Rough figures, taken from calculations and perturbed at random.

Turning to the complex formed by a substitutional sulfur dopant and a substitutional tin dopant in Si, the approximate r²SCAN lowest energy found relative to the nearest pair (charge +2, 4.52 Å apart) amounts to 0.5 eV.
The lowest energy found relative to the nearest pair (charge -3, 3.73 Å apart) that approximate r²SCAN assigns to As on N's site next to a vacancy of Ga in wurtzite GaN (P63mc) (remark: As_N–v_Ga can rearrange into a lower defect) is 1.8 eV.
For the complex formed by a boron substitutional on aluminum and a silicon substitutional on aluminum in AlN, the lowest energy found relative to the nearest pair (charge +1, 4.37 Å apart) at the approximate r²SCAN level of theory is 0.1 eV.
If you need the lowest energy found relative to the nearest pair (charge +1, 3.64 Å apart) for the complex formed by a boron substitutional on aluminum and a sulfur substitutional on nitrogen in AlN, approximate r²SCAN gives 1.09 eV.
If you need the lowest energy found relative to the nearest pair (charge 0, 4.41 Å apart) for the complex formed by an arsenic substitutional on germanium and a gallium substitutional on germanium in argutite (GeO₂), approximate r²SCAN gives about 0.34 eV.
Evaluating the lowest energy found relative to the nearest pair (charge -2, 4.16 Å apart) for the complex formed by a calcium substitutional on aluminum and a nitrogen substitutional on oxygen in corundum (Al₂O₃) with approximate r²SCAN gives about -0.5 eV.
